Surrogate-model predictions

According to estimated HSE06, F on O's site next to Hf on Ti's site in anatase TiO2 has a reaction energy gain for F_O(+1) + Hf_Ti(0) → F_O–Hf_Ti(+1) of -0.1 eV.
At the estimated HSE06 level, the C_Ga-Lu_Ga pair in β-Ga2O3 shows a binding energy of the neutral pair of 0.41 eV.